Read every value below as a machine-learned estimate of what the stated method would give, not as a calculation or measurement. Some random noise has been added.

The predicted pair binding strength (energy by which the neutral pair lies below its separate neutral constituents) for the nearest-neighbour pair of N substituting for Ge and W occupying one Ge site in SiGe, ordered as zinc blende (the real alloy is random), using ML-HSE06, is 1.8 eV.
In this work, the defect-defect binding energy for the first-neighbour pair formed by a single Cr interstitial and Bi occupying one Ge site in germanium (remark: all defects neutral) at the ML-HSE06 level is 0.4 eV.
Property: interstitial detachment energy (cost of moving the added interstitial far from the cluster, all species neutral); system: the complex formed when the Hf interstitial joins the BeV complex in germanium; ML-HSE06 value: 3.7 eV.
For the association energy (energy released on pairing, with all species neutral) of the nearest-neighbour configuration of one Fe atom in an interstitial position and interstitial Ti in Ge, ML-HSE06 yields about 1.8 eV.
According to ML-HSE06, the interstitial detachment energy (cost of moving the added interstitial far from the cluster, all species neutral) for an extra Ru atom between lattice sites bound to a vacancy whose nearest neighbours include two As in silicon equals about 2.7 eV.
System: the W_i defect adjacent to the Pd_i defect in SiGe (F-43m); functional: ML-HSE06; neutral-pair binding energy: about 0.8 eV.
With exchange and correlation described by ML-HSE06, the complex binding energy (sum of the two neutral formation energies minus that of the neutral pair) for Al at an interstitial site with the Y_Si substitutional defect as its nearest neighbour in Si is 2.7 eV.
For one W atom in an interstitial position in the first coordination shell of Au substituting for Ge in Ge (Fd-3m) (remark: all defects neutral), the ML-HSE06 pairwise binding energy is about 1.47 eV.
Q: What is the ML-HSE06 defect-pair binding energy for the Cl_i defect next to N at a site normally held by Ge in Ge (remark: all defects neutral)? A: 2.1 eV.
Next is the dopant-decorated vacancy NV in silicon after capturing a single Nb interstitial, where ML-HSE06 puts the trap binding energy (last interstitial only, all species neutral, positive if trapped) at 3.3 eV.
What does ML-HSE06 give for the neutral-pair binding energy (positive when the pair is more stable than its separate neutral parts) of Ge containing the Fe-on-Ge substitution and substitutional Zn on the Ge site as nearest neighbours? about 0.18 eV.
ML-HSE06 puts the neutral binding energy (referenced to the two isolated neutral defects, positive if pairing is favoured) for a pair of adjacent defects in Si (Fd-3m) comprising S on a host lattice site and the Re_Si substitutional defect at 1.9 eV.
In ML-HSE06, the association energy (energy released on pairing, with all species neutral) associated with the Cr interstitial in the first coordination shell of one Na atom in place of a host Si atom in SiGe, ordered as zinc blende (the real alloy is random) is about 2.37 eV.
For the Ru-on-Ge substitution next to an interstitial W atom in SiGe, we find the ML-HSE06 defect-pair binding energy (all species neutral, positive for attraction) to be 1.8 eV.
The entry for an interstitial Mn atom held at a cluster of four Zn substituted next to a vacancy in Ge (Fd-3m) records the ML-HSE06 sequential binding energy (energy with which the preformed neutral cluster holds one further neutral interstitial) as 2.2 eV.
For the defect in Ge made by adding an extra Ru atom between lattice sites to a vacancy with one C on neighbouring lattice sites, the sequential binding energy (energy with which the preformed neutral cluster holds one further neutral interstitial) expected from ML-HSE06 is 4.41 eV.
The table lists the ML-HSE06 interstitial trapping energy (energy before capture minus energy after, neutral charge states throughout) for a single S interstitial held at the dopant-decorated vacancy SeV in Si (Fd-3m) as 5.4 eV.
At the ML-HSE06 level, the neutral-state binding energy for the nearest-neighbour configuration of a single Sb atom replacing Ge and the S_i defect in germanium is 1.0 eV.
